These calculated values have been blurred a little, so none is exact

compound, symmetry, system, functional, remark, result
zinc-blende ZnSe, -, interstitially diffusing As [+1], approximate HSE06, -, long-range migration barrier (in all three dimensions) 0.63 eV
InGaZnO4, P2/m, "+3 state of interstitially diffusing N, ordered crystalline", approximate r2SCAN, -, hopping barrier for long-range diffusion (along [0 1 0]) 0.83 eV
α-Al2O3, -, interstitial C with charge +4, approximate r2SCAN, "r2SCAN's barrier changed by +0.65 eV from the smaller supercell to the larger, so it may not be converged in the cell's size", migration barrier (in all three dimensions) 4.13 eV